# Properties predicted by machine learning (not simulated directly)

At the ML-PBEsol+U level, Ba2BP2Br in R-3m (remark: without LO-TO splitting) shows a top optical phonon of 1062 cm⁻¹. According to ML-r²SCAN+rVV10, Zn2MnWS6 in C2/m (remark: without LO-TO splitting) has a top optical phonon of 405 cm⁻¹. At the ML-r2SCAN level, DyTi3Co2B2C30 in Pm-3 (remark: without LO-TO splitting) shows a top optical phonon of 1727 cm⁻¹. According to ML-r2SCAN, K3ZnH5 in P2_1/c (remark: without LO-TO splitting) has a top optical phonon of 1594 cm⁻¹. At the ML-r2SCAN level, Sr3CuNb2O9 in C2/m (remark: without LO-TO splitting) shows a top optical phonon of 843 cm⁻¹. At the ML-PBEsol+U level, AsCrTaO6 in P42nm (remark: without LO-TO splitting) shows a top optical phonon of 837 cm⁻¹. According to ML-PBE0, AlSbO3 in Pnma (remark: without LO-TO splitting) has a top optical phonon of 737 cm⁻¹. According to ML-r²SCAN+rVV10, Li2C2Br8·2H2O in P-1 (remark: without LO-TO splitting) has a top optical phonon of 3533 cm⁻¹. According to ML-r2SCAN, KLiSi2O5 in P2_1 (remark: without LO-TO splitting) has a top optical phonon of 1129 cm⁻¹. At the ML-r2SCAN level, SrSc2SiO6 in Pnma (remark: without LO-TO splitting) shows a top optical phonon of 965 cm⁻¹. According to ML-HSE06, YEr3Pb2Se6S2 in P-1 (remark: without LO-TO splitting) has a top optical phonon of 264 cm⁻¹. According to ML-r²SCAN+U, BaLa2Fe2O7 in C2/c (remark: without LO-TO splitting) has a top optical phonon of 706 cm⁻¹. According to ML-r2SCAN, K3Lu(PO4)2 (potassium lutetium double phosphate) in Pm (remark: without LO-TO splitting) has a top optical phonon of 1133 cm⁻¹. According to ML-r2SCAN, AlRu2P2 in Ama2 (remark: without LO-TO splitting) has a top optical phonon of 470 cm⁻¹. According to ML-r²SCAN+U, BaSrMnGe2Te7 in P1 (remark: without LO-TO splitting) has a top optical phonon of 249 cm⁻¹. At the ML-r2SCAN level, K2BaCr2O8 in R-3m (remark: without LO-TO splitting) shows a top optical phonon of 958 cm⁻¹. According to ML-r2SCAN, BaHf2O5 in P2_1/c (remark: without LO-TO splitting) has a top optical phonon of 796 cm⁻¹. At the ML-PBEsol+U level, HfTiAs4O14 in P2_1/c (remark: without LO-TO splitting) shows a top optical phonon of 1038 cm⁻¹. At the ML-r2SCAN level, Ca7GeN6 in P4/nmm (remark: without LO-TO splitting) shows a top optical phonon of 700 cm⁻¹. According to ML-r2SCAN, C10H11N3O5 in P-1 (remark: without LO-TO splitting) has a top optical phonon of 3336 cm⁻¹. At the ML-r2SCAN level, YMnAl in Cm (remark: without LO-TO splitting) shows a top optical phonon of 300 cm⁻¹. According to ML-r2SCAN, Na2Ta4O11 in R-3c (remark: without LO-TO splitting) has a top optical phonon of 931 cm⁻¹. At the ML-r2SCAN level, Ta3InSn2O12 in Amm2 (remark: without LO-TO splitting) shows a top optical phonon of 900 cm⁻¹. At the ML-HSEsol level, KCaHCl4 in Pnma (remark: without LO-TO splitting) shows a top optical phonon of 1596 cm⁻¹.